All results below come from a machine-learned surrogate that estimates what the named method would give; none is a calculation or measurement. Some random noise has been added.

Within the ML-estimated r²SCAN+rVV10 approximation, the relaxed interfacial work of separation for the Au (001)/ScB2 (10-11) interface after the addition of carbon at 5.7 atoms per nm² (remark: this method has passed no lab check, and failed one on pairs that react) takes the value 1.68 J m⁻².
What does ML-estimated r²SCAN+rVV10 give for the work of separation (relaxed, with the impurity staying on whichever surface gives the lower energy) of Re (0001) on YVO4 (100) with oxygen at a dose of 4.5e14 cm^-2 between them (remark: this method failed a lab check: a work of adhesion's change between two substrates)? about 1.22 J m⁻².
With the ML-estimated r2SCAN functional, the relaxed work of separation (impurity left on the energetically preferred surface) for a film of Bi (0001) on CoSi2 (111) with 13.9 aluminum atoms per square nanometre at the interface (remark: not checked against measurements) works out to 0.6 J m⁻².
We consider Pt (001) on Sr-ended SrHfO3 (101) with 0.89 ML of titanium where the two meet (remark: not checked against measurements), for which the ML-estimated r2SCAN relaxed work of separation is 1.4 J m⁻².
Modelling Ga (010) on Sr-ended SrVO3 (001) with hydrogen at a dose of 1.2e15 cm^-2 where the two meet (remark: this method has passed no lab check, and failed one on pairs that react) with ML-estimated r²SCAN+rVV10, one finds that the relaxed work of adhesion is 0.5 J m⁻².
For Cr (110) on CaF2 (111) with 3.9 phosphorus atoms per square nanometre trapped beneath the film (remark: not checked against measurements), ML-estimated r2SCAN gives the relaxed separation energy per unit area as about 0.0 J m⁻².
In this work, the interfacial work of separation for Sb (0001) on Pd2Si (11-21) with 9.4e14 atoms/cm² of sulfur between them (remark: not checked against measurements) at the ML-estimated r2SCAN level is 0.1 J m⁻².
